{"formula": "Cs5Rb5I2Br16", "sg": "I-4", "xc": "ML-r2SCAN", "r2SCAN high-frequency relative permittivity": 3.1}
{"formula": "Sr3Mg2Cu2Sb4", "sg": "Pnma, No. 62", "xc": "ML-r2SCAN and r2SCAN+rVV10", "ion-clamped dielectric constant": 11}
{"formula": "Y2NiGeO6", "sg": "P21/c, No. 14", "xc": "ML-r2SCAN+U and HSE06", "ion-clamped dielectric constant": 4.1}
{"formula": "LaZr2Tl3I7Br5", "sg": "P1", "xc": "ML-HSE06", "ion-clamped dielectric constant": 4.6}
{"formula": "BaNi(SeO3)2", "sg": "Cmc21", "xc": "ML-r2SCAN+U and HSE06", "ion-clamped dielectric constant": 3.3}
{"formula": "ordered Ba0.5Sr0.5InAlTiO6", "sg": "Cm, No. 8", "xc": "ML-r2SCAN", "r2SCAN high-frequency relative permittivity": 4.5}
{"formula": "neodymium cuprate", "sg": "Cmce, No. 64", "xc": "ML-r2SCAN+U and HSE06", "ion-clamped dielectric constant": 4.7}
{"formula": "BaCa3Sb2O", "sg": "C2/m, No. 12", "xc": "ML-r2SCAN and r2SCAN+rVV10", "ion-clamped dielectric constant": 7.6}
{"formula": "BaMgSi8C8O2", "sg": "Immm, No. 71", "xc": "ML-HSE06, on the structure from r2SCAN+rVV10", "optical dielectric constant ε_∞ calculated with HSE06": 5.5}
{"formula": "Co2V2O5(SO3)2", "sg": "P21/m, No. 11", "xc": "ML-r2SCAN+U and HSE06", "ion-clamped dielectric constant": 3.5}
{"formula": "Al6Cu2Ge2O15", "sg": "C2, No. 5", "xc": "ML-r2SCAN", "ion-clamped dielectric constant": 3.5}
{"formula": "Zn2Fe3VO8", "sg": "C2/m, No. 12", "xc": "ML-HSE06, on the structure from r2SCAN+U", "ion-clamped dielectric constant": 4.8}